Values estimated by a neural network for known or invented materials (not first-principles results)

ML-r2SCAN meta-GGA predicts that Ba4BiO in P21/m has a density of states at the Fermi level with spin-orbit coupling of 0.43 per eV per atom. ML-r2SCAN meta-GGA gives Hf2NbNi in P4/mmm, no. 123 a density of states at the Fermi level with spin-orbit coupling of 0.8 per eV per atom. ML-r2SCAN meta-GGA gives CuMgRhSc in F-43m, no. 216 a density of states at the Fermi level with spin-orbit coupling of 0.57 per eV per atom. ML-r2SCAN meta-GGA predicts that MgRhAs in Cmcm has a density of states at the Fermi level with spin-orbit coupling of 0.35 per eV per atom. ML-r2SCAN meta-GGA gives Au2CaMn4Y in Amm2, no. 38 a density of states at the Fermi level with spin-orbit coupling of 0.52 per eV per atom. ML-r2SCAN meta-GGA gives Ta2Co3Cu in P-3m1 a density of states at the Fermi level with spin-orbit coupling of 0.34 per eV per atom. ML-r2SCAN meta-GGA predicts that Ru12ScSe5Ta2Ti10 in I-4m2, no. 119 has a density of states at the Fermi level with spin-orbit coupling of 0.28 per eV per atom. ML-r²SCAN+rVV10 gives Ca2NdRh2SrTe2 in I4/mmm, no. 139 a density of states at the Fermi level with spin-orbit coupling of 0.35 per eV per atom. ML-r2SCAN meta-GGA gives CaPd4ZnAl2 in R-3m a density of states at the Fermi level with spin-orbit coupling of 0.39 per eV per atom. ML-r2SCAN meta-GGA gives Au2CoCu4 in I4/mmm, no. 139 a density of states at the Fermi level with spin-orbit coupling of 0.35 per eV per atom. ML-r2SCAN meta-GGA predicts that CaGa2Pt2Y in P-3m1, no. 164 has a density of states at the Fermi level with spin-orbit coupling of 0.52 per eV per atom. ML-r2SCAN meta-GGA gives La2MgPt in P-3m1, no. 164 a density of states at the Fermi level with spin-orbit coupling of 0.7 per eV per atom.